# Output of a DFT surrogate for known or invented materials (not first-principles results)

[ML-r2SCAN] Hf2Ni2Pt4B [P-6c2]: elastic modulus c11 = 346 GPa